Machine-learning estimates, not calculations

Q: What does surrogate HSE06 give for substitutional Ba on the Zr sublattice next to an O_i interstitial in Hf0.5Zr0.5O2 in hafnia's polar orthorhombic form, with Hf and Zr in alternate (001) planes?
A: The charge-neutral pair binding energy is 1.39 eV.

Task: estimate the ML-HSE06 result for a nearest-neighbor pair of Hf replacing a Sn atom and substitutional Be on the Sn sublattice in rutile SnO2.
Answer: energy released by the reaction Be_Sn(0) + Hf_Sn(0) → Be_Sn–Hf_Sn(0) 0.5 eV

Task: estimate the estimated HSE06 result for P occupying one Si site as a nearest neighbour of the Ti_Si substitutional defect in sinoite (Si2N2O).
Answer: fixed-charge binding energy (q = -1) 1.05 eV

Task: estimate the ML-predicted HSE06 result for the 1NN complex of the H interstitial with the Sb_Ti substitutional defect in rutile TiO2 [P42/mnm].
Answer: charge-neutral pair binding energy 0.04 eV

Task: estimate the ML-predicted HSE06 result for the nearest-neighbour configuration of Lu on the Zr sublattice and Ti occupying one Zr site in baddeleyite (ZrO2).
Answer: pair binding energy at total charge 0 0.27 eV

Task: estimate the ML-predicted HSE06 result for the Be_Y-Sn_Y complex in C-type Y2O3.
Answer: fixed-charge binding energy for Be_Y(-1) + Sn_Y(+1) → Be_Y–Sn_Y(0) 0.66 eV

Q: What does ML-HSE06 give for the Zn_Ga-Cu_i pair in zinc-blende GaSb [F-43m]?
A: The pair binding energy for a Fermi level at mid-gap is 0.36 eV.

Q: What does ML-estimated HSE06 give for the Zr-on-Si substitution in the first coordination shell of Nb occupying one Si site in α-quartz SiO2 [P3221]?
A: The binding energy for E_F pinned at the conduction band's bottom is 0.34 eV.

Q: What does estimated HSE06 give for Cd substituting for Si directly beside C on the N sublattice in beta-Si3N4 [P63/m]?
A: The binding energy (positive if they attract) (C_N(+1) + Cd_Si(+1) → C_N–Cd_Si(+2)) is 2.72 eV.

Q: What does surrogate HSE06 give for Y on the Al sublattice in the first coordination shell of the Se_O substitutional defect in α-Al2O3?
A: The charge-neutral pair binding energy is 0.16 eV.

Q: What does ML-estimated HSE06 give for C on Ge's site next to interstitial Cr in diamond-cubic Ge [Fd-3m]?
A: The binding energy (positive if they attract) (Fermi level at the conduction band's bottom) is 0.4 eV.

Task: estimate the surrogate HSE06 result for F on O's site next to La on Mg's site in periclase (MgO).
Answer: neutral complex dissociation energy 0.65 eV

Q: What does ML-estimated HSE06 give for a nearest-neighbor pair of interstitial Cr and a Pt atom occupying a Ge site in SiGe, ordered as zinc blende (the real alloy is random)?
A: The binding energy for E_F pinned at mid-gap is 1.22 eV.

Task: estimate the estimated HSE06 result for the nearest-neighbour pair of one P atom in place of a host Ga atom and the As-on-N substitution in hexagonal GaN.
Answer: binding energy for all-neutral constituents 1.09 eV

Q: What does ML-predicted HSE06 give for substitutional Si on the As site paired with an interstitial Li atom at nearest-neighbour distance in zinc-blende GaAs [F-43m]?
A: The binding energy of the complex formed via Si_As(-1) + Li_i(+1) → Si_As–Li_i(0) is 0.37 eV.

Task: estimate the ML-estimated HSE06 result for Ca on Hf's site next to Si on O's site in monoclinic HfO2.
Answer: energy gain upon Ca_Hf(-2) + Si_O(-1) → Ca_Hf–Si_O(-3) -0.14 eV